Surrogate-model predictions

[ML-predicted r2SCAN+rVV10] Si(100)/MoO₃(100) junction: work of separation = 3.5 J/m²
[ML-predicted r2SCAN+rVV10] P4/mmm TaRu(101) on I4/mmm WSi2(001): work of separation = 4.42 J/m²